Na3SrLi5GeTe7 in I-42m was studied in ML-r²SCAN+rVV10, where its shear elastic modulus equals 12.8 GPa. Au4AlP10 in R3m was studied in ML-DFT-r2SCAN, where its shear elastic modulus equals 42.9 GPa. Within ML-DFT-r2SCAN, Gd3RhCu in Pm-3m is found to have a shear elastic modulus of 23.1 GPa. Within ML-DFT-r2SCAN, Cu2CdGeTeO3 in C2 is found to have a shear elastic modulus of 23.1 GPa. Co2ZrSn in P63/mmc was studied in ML-DFT-r2SCAN, where its shear elastic modulus equals 73 GPa. NiPtAl2Si2 in P-4m2 was studied in ML-DFT-r2SCAN, where its shear elastic modulus equals 61 GPa. CsTePd14BS2 in P1 was studied in ML-DFT-r2SCAN, where its shear elastic modulus equals 21.6 GPa. La4FeSi5O18 in Pm was studied in ML-DFT-r2SCAN, where its shear elastic modulus equals 30.0 GPa. Si11Sn12Ir2O42 in R-3m was studied in ML-DFT-r2SCAN, where its shear elastic modulus equals 65 GPa. RbSmGaH7 in P-1 was studied in ML-DFT-r2SCAN, where its shear elastic modulus equals 12.6 GPa. Within ML-DFT-r2SCAN, Ba2P2S6 in P21/c is found to have a shear elastic modulus of 14.0 GPa. Within ML-DFT-r2SCAN, Cu3Sb4Pd8Pt3 in C2/m is found to have a shear elastic modulus of 35.0 GPa.